1. Cd0.4375Zn0.5625Se/Zn0.5625Cd0.1875Mg0.25Se heterostructure (substrate: InP(001)): ML-HSE06+SOC (remark: this method failed a lab check) hole barrier from the first layer into the second 0.16 eV
2. Mg0.0625Zn0.9375O/Al0.25Ga0.75N on GaN(0001): ML-HSE06+SOC (remark: this method failed a lab check) hole barrier from the first layer into the second 0.23 eV
3. Ga0.75In0.25P/Ga0.75Al0.25P heterostructure (substrate: GaAs0.5P0.5(110)): ML-HSE06+SOC (remark: this method failed a lab check) hole barrier from the first layer into the second 0.11 eV
4. Si0.71875Ge0.15625Sn0.125/Sn0.09375Ge0.90625 heterostructure (substrate: Si0.875Sn0.125(001)): ML-HSE06+SOC (remark: this method failed a lab check) hole barrier from the first layer into the second -0.62 eV
5. In0.125Al0.25Ga0.625As0.5625Sb0.4375/In0.5625Al0.4375As on GaSb(110): ML-HSE06+SOC (remark: this method failed a lab check) hole barrier from the first layer into the second 0.43 eV
6. AlP0.9375Sb0.0625/InAs on InP(001): ML-HSE06+SOC (remark: this method failed a lab check) hole barrier from the first layer into the second -0.53 eV
7. Hg0.5Mg0.5S0.8125Se0.1875/AlSb0.6875As0.3125 heterostructure (substrate: InP(001)): ML-HSE06+SOC (remark: this method failed a lab check) hole barrier from the first layer into the second -1.48 eV
8. AlSb0.4375As0.5625/GaAs0.375P0.3125Sb0.3125 heterostructure (substrate: GaAs(001)): ML-HSE06+SOC (remark: this method failed a lab check) hole barrier from the first layer into the second -0.21 eV
9. GaSb0.375As0.625/In0.125Al0.3125Ga0.5625As heterostructure (substrate: Ge(110)): ML-HSE06+SOC (remark: this method failed a lab check) hole barrier from the first layer into the second 0.68 eV
10. Al0.625Ga0.375As0.25Sb0.75/In0.625Al0.375As0.5Sb0.5 heterostructure (substrate: GaSb(001)): ML-HSE06+SOC (remark: this method failed a lab check) hole barrier from the first layer into the second 0.06 eV
11. AlAs/Mg0.1875Cd0.8125S heterostructure (substrate: GaAs(110)): ML-HSE06+SOC (remark: this method failed a lab check) hole barrier from the first layer into the second 1.16 eV
12. Cd0.375Mg0.625S0.9375Te0.0625/GaSb0.125As0.875 heterostructure (substrate: GaAs(001)): ML-HSE06+SOC (remark: this method failed a lab check) hole barrier from the first layer into the second -1.68 eV
13. Ga0.6875Al0.3125As/Al0.4375Ga0.5625As0.625P0.375 heterostructure (substrate: GaAs(001)): ML-HSE06+SOC (remark: this method failed a lab check) hole barrier from the first layer into the second 0.19 eV
14. Ga0.4375In0.5625As/InP heterostructure (substrate: In0.75Al0.25As(001)): ML-HSE06+SOC (remark: this method failed a lab check) hole barrier from the first layer into the second 0.40 eV
15. CdS0.75Te0.25/GaSb on InAs0.75Sb0.25(001): ML-HSE06+SOC (remark: this method failed a lab check) hole barrier from the first layer into the second -1.26 eV
16. Ge0.96875Si0.03125/Ge0.75Si0.25 heterostructure (substrate: Ge(110)): ML-HSE06+SOC (remark: this method failed a lab check) hole barrier from the first layer into the second 0.14 eV